Predictions of a model fitted to DFT for real and hypothetical materials (not first-principles results):

ML-RPBE run on Ti3Ni8Si4 [Cmmm], (021) surface finished: adsorption energy of O by RPBE = -1.75 eV
an ML model of the study of adsorption in HSE06 (starting from r²SCAN's structures) run on GeIr2Pd [I4/mcm], (101) facet finished: adsorption energy of OH by HSE06 = 0.24 eV
ML-r2SCAN meta-GGA run on Al2Nb3Sb2Ti [P3m1], (0001) facet finished: adsorption energy of S by r2SCAN = -3.08 eV
ML-RPBE run on MoNiO3 [Pm], (001) facet finished: adsorption energy of H by RPBE = -0.26 eV
ML-RPBE run on Al11Co2HoLaRh4 [Pnma], (410) facet finished: adsorption energy of H by RPBE = -0.57 eV
ML-r2SCAN meta-GGA run on CuPdSr [Imma], (101) facet finished: adsorption energy of H2O by r2SCAN = -0.90 eV
an ML model of the study of adsorption in HSE06 (starting from r²SCAN's structures) run on Al4LaRhSi2Y [P4/nmm], (001) facet finished: adsorption energy of H2O by HSE06 = -0.65 eV
ML-r2SCAN meta-GGA run on Bi2K3NaO8 [C2/c], (001) facet finished: adsorption energy of CO by r2SCAN = -0.76 eV
ML-RPBE run on Mn2Ni [Cmcm], (131) facet finished: adsorption energy of H by RPBE = -0.56 eV
an ML model of the study of adsorption in HSE06+D4 (starting from r²SCAN's structures) run on PtSc2Sn [P21/m], (100) facet finished: adsorption energy of O by HSE06+D4 = -2.06 eV
ML-BEEF-vdW, on RPBE's structures run on Be3MgTe4 [Pmn21], (010) facet finished: adsorption energy of H by BEEF-vdW = 1.30 eV
ML-RPBE run on Al3Au2Sr [C2/m], (11-3) facet finished: adsorption energy of CO by RPBE = -0.54 eV
ML-RPBE run on La2RhSi [Amm2], (111) surface finished: adsorption energy of H by RPBE = -0.66 eV
ML-RPBE run on GaO3Sc [C2/m], (100) facet finished: adsorption energy of H by RPBE = 2.05 eV
an ML model of the study of adsorption in HSE06+D4 (starting from r²SCAN's structures) run on AcHgTl [P63mc], (10-10) surface finished: adsorption energy of H by HSE06+D4 = -0.49 eV
ML-RPBE run on LuPb3 [Pm-3m], (111) facet finished: adsorption energy of OH by RPBE = -1.08 eV